These calculated values have been blurred a little, so none is exact.

For C_O-Ta_Zr in baddeleyite (zirconium oxide) (remark: at or just beyond a band edge in HSE06), approximate DFT (r2SCAN) gives the E(−/2−) - E_VBM as 5.01 eV.
Approximate PBE0 predicts the E(−/2−) - E_VBM for V_Al-V_O in rhombohedral lanthanum aluminum oxide (#167) to be 4.60 eV.
The approximate hybrid DFT (HSE06) value of the E(2−/3−) - E_VBM for V_Hf-V_O in hafnon (hafnium(IV) silicate) is 4.73 eV.
Result for C_O-V_O in monoclinic hafnium dioxide, approximate DFT (r2SCAN) level, E(4+/0) - E_VBM: 2.01 eV.
The approximate hybrid DFT (HSE06) prediction for the E(−/3−) - E_VBM of Mg_Hf-Y_Hf in baddeleyite-type hafnium dioxide is about 1.5 eV.
With exchange and correlation described by approximate hybrid DFT (HSE06), the E(2−/4−) - E_VBM for Ba_Hf-Mg_Hf in m-hafnium dioxide (remark: the host may rearrange around Ba_Hf–Mg_Hf(-2)) is 2.60 eV.
For reference, the approximate PBE0 E(−/3−) - E_VBM for Ge on La's site next to interstitial O in hexagonal La2O3 (P-3m1) (remark: the host may rearrange around Ge_La–O_i(-3)) is about 3.99 eV.
At the approximate DFT (r2SCAN) level, the E(2−/3−) - E_VBM for V_O-H_i in zircon-type hafnium(IV) silicate is about 5.76 eV.
Density functional theory with approximate PBE0 puts the E(0/2−) - E_VBM for Si_Hf-O_i in monoclinic hafnium dioxide at about 2.4 eV.
The approximate PBE0 value of the E(+/0) - E_VBM for Zn_Al-Zn_Al in alpha-aluminium oxide (#167) is 0.75 eV.
